Estimates, from a fitted model

For each compound: ML-estimated coefficient of thermal conductivity [W/(cm K)]; ML-estimated atomic volume [Å³/atom]
LiScW2O8: 0.0329, 11.4
KCd4Sb3: 0.0088, 30
SrFPbDyS3: 0.0105, 23
Hf0.7Zr0.3N1.33: 0.0401, 11.0
Y3Te3As: 0.0160, 30
CBr2: 0.0275, 27
OsCl2: 0.108, 21
Ga4YbGe: 0.162, 19.8
Rb2Ge4Te3Se6: 0.0083, 32
NiScAs: 0.054, 15.4
AlAs0.1Sb0.9 (F-43m, cubic): 0.200, 28
As0.33Sb0.67: 0.099, 27
Ni2CdTe2Se: 0.084, 21
Be0.03Cd0.97P2Sn: 0.059, 25
Nb5LiTe8: 0.0148, 25
NdGaBi2 (P4/nmm): 0.119, 28
BiZnRb: 0.0187, 35
KRbHoScO4: 0.0262, 15.4
Be3Al2N4: 0.208, 8.0
PrAgS2: 0.0102, 22
Nd3O12Sc5: 0.0385, 12.8
PbSc4S7: 0.0162, 21
GaH3 (P21/c): 0.054, 13.4
SnSi3P3: 0.062, 21
Ca0.08Cd0.92H0.24O2 (Pa-3, cubic): 0.0192, 12.4
Cu3NbS3.3Se0.7: 0.0288, 21
AsLaSe: 0.0184, 25
Er0.01In1.99O3: 0.113, 12.9
LiRb2P2: 0.0120, 28
W2GdLiO8: 0.0303, 12.3
Er2Dy2Lu2C6O21: 0.0212, 12.0